Estimates for ideal, clean interfaces

cubic YIr2(111) grown on hexagonal Sm(0001) was studied in surrogate r2SCAN+rVV10, where its work of separation per unit area equals 3.23 J m⁻².

Within surrogate r2SCAN+rVV10, rhombohedral PdCoO2(0001) grown on orthorhombic ZnO2H2(010) (remark: this method failed a lab check: work of separation) is found to have a work of separation per unit area of 1.99 J m⁻².

the interface between Rh(001) and NbSi2(11−21) was studied in surrogate r2SCAN+rVV10 (remark: this method has passed no lab check, and failed one on pairs that react), where its interface separation energy equals 5.11 J m⁻².

rhombohedral NaErS2(10-14) grown on rhombohedral Sr2NBr(10-11) was studied in surrogate r2SCAN+rVV10, where its work of separation per unit area equals 0.6 J m⁻².

Within surrogate r2SCAN+rVV10, trigonal CaMg2N2(10-11) grown on monoclinic HfO2(10-1) is found to have a work of separation per unit area of 1.68 J m⁻².

Within surrogate r2SCAN+rVV10, Fd-3m TiW(100) [bcc (100)] on P63/mmc Nb4AlC3(0001) is found to have a work of separation per unit area of 4.03 J m⁻².

the interface between Ca(001) and NaTaO3(120) was studied in surrogate r2SCAN+rVV10 (remark: this method failed a lab check: a work of adhesion's change between two substrates), where its interface separation energy equals 1.29 J m⁻².

Within surrogate r2SCAN+rVV10, I-42d CdGeAs2(110) on I-42d ZnSnAs2(110) is found to have a work of separation per unit area of 1.47 J m⁻².

cubic YSe(100) grown on cubic V3Si(100) was studied in surrogate r2SCAN+rVV10, where its work of separation per unit area equals 1.94 J m⁻².

Pnnm NiSb2(010) on Fd-3m ZrW2(110) was studied in surrogate r2SCAN+rVV10, where its work of separation per unit area equals 3.65 J m⁻².

Cu3Au(111) on LaAlO3(11−20) (rhombohedral perovskite structure) was studied in surrogate r2SCAN+rVV10 (remark: this method failed a lab check: a work of adhesion's change between two substrates), where its interface separation energy equals 1.06 J m⁻².

Within surrogate r2SCAN+rVV10, hexagonal La(0001) grown on trigonal NiTe2(0001) is found to have a work of separation per unit area of 2.39 J m⁻².

cubic YB6(110) grown on cubic GaAs(100) was studied in surrogate r2SCAN+rVV10 (remark: this method failed a lab check: work of separation), where its work of separation per unit area equals 1.52 J m⁻².

cubic Ag(111) grown on orthorhombic BeSiN2(010) was studied in surrogate r2SCAN+rVV10 (remark: this method failed a lab check: work of separation), where its work of separation per unit area equals 1.14 J m⁻².

Within surrogate r2SCAN+rVV10, Fm-3m Cu(110) on Fm-3m K2S(110) (remark: this method failed a lab check: work of separation) is found to have a work of separation per unit area of 1.04 J m⁻².

orthorhombic ScGe2(021) grown on monoclinic Al2O3(100) was studied in surrogate r2SCAN+rVV10 (remark: this method failed a lab check: work of separation), where its work of separation per unit area equals 0.34 J m⁻².

Within surrogate r2SCAN+rVV10, NiAl(110) on Ta-ended TaN(0001) (tungsten carbide structure) (remark: this method has passed no lab check, and failed one on pairs that react) is found to have an interface separation energy of 4.71 J m⁻².

rhombohedral NdAlO3(11-20) grown on monoclinic Sr2B2O5(101) was studied in surrogate r2SCAN+rVV10, where its work of separation per unit area equals 1.05 J m⁻².

Pnnm OsP2(101) on I4/m Ba2CaWO6(110) was studied in surrogate r2SCAN+rVV10, where its work of separation per unit area equals 1.55 J m⁻².

cubic HoTl(100) grown on hexagonal MoN(10-10) was studied in surrogate r2SCAN+rVV10, where its work of separation per unit area equals 3.71 J m⁻².

Within surrogate r2SCAN+rVV10, tetragonal Sn(100) grown on tetragonal ZnIn2Se4(001) (remark: this method failed a lab check: work of separation) is found to have a work of separation per unit area of 0.81 J m⁻².

hexagonal VB2(10-11) grown on orthorhombic Sr2Nb2O7(010) was studied in surrogate r2SCAN+rVV10 (remark: this method failed a lab check: work of separation), where its work of separation per unit area equals 0.66 J m⁻².

monoclinic Pd7Se2(100) grown on cubic Cr3Si(111) was studied in surrogate r2SCAN+rVV10, where its work of separation per unit area equals 4.06 J m⁻².

I4/mcm Hf2Si(001) on Pm-3m RuAl(100) was studied in surrogate r2SCAN+rVV10, where its work of separation per unit area equals 6.81 J m⁻².